Machine-learning estimates, not calculations

formula	method	remark	ideal work of separation [J m-2]
VN(100) (Fm-3m) on top of Li3NbO4(100) (I-43m)	ML-estimated r²SCAN+rVV10	this method failed a lab check: work of separation	2.23